Surrogate-model predictions for materials that may not exist:

P63/mmc Zr(0001) on R-3m GaGeTe(0001) by ML-r²SCAN+rVV10 with HSE06 band edges (remark: this method failed a lab check) -> electron barrier 0.60 eV
Sc<sub>3</sub>SbS<sub>6</sub> [No. 36], antisite Sb on the Sc sublattice by ML-DD-RSH-CAM (remark: further charges may be stable) -> transition level above valence band (+1/0) 0.43 eV
BaNi3Al2 [P6/mmm] by ML-r2SCAN -> formation energy -0.32 eV per atom
melt-quenched amorphous Ge<sub>0.38</sub>Sb<sub>0.14</sub>Se<sub>0.48</sub> by ML-r²SCAN with HSE06's shift (remark: a learned potential made the glass; this method failed a lab check) -> predicted Tauc gap 0.79 eV
a-Co<sub>0.37</sub>Fe<sub>0.21</sub>Zr<sub>0.17</sub>B<sub>0.25</sub> by ML-r2SCAN (remark: a learned potential made the glass) -> formation energy -0.14 eV/atom
Sr2ScInS5 [Cmc21] by ML-r2SCAN -> hole mass 1.42 m_e
Fd-3m LaRh2(100) on R-3c InF3(0001) by ML-r²SCAN+rVV10 with HSE06 band edges (remark: this method failed a lab check) -> electron barrier 0.06 eV
junction between AlSb<sub>0.4375</sub>As<sub>0.5625</sub> and In<sub>0.875</sub>Al<sub>0.125</sub>As<sub>0.0625</sub>P<sub>0.9375</sub> grown on GaAs(001) by ML-HSE06 + spin-orbit coupling (remark: this method failed a lab check) -> hole barrier from the first layer into the second 0.54 eV